Surrogate-model predictions

1. hexagonal NaO (10-10) on a tetragonal RbN3 (100) substrate: estimated r2SCAN+rVV10 separation work 0.9 J m-2
2. cubic LaPb3 (110) on a 3C-Ag (110) substrate: estimated r2SCAN+rVV10 separation work 1.6 J m-2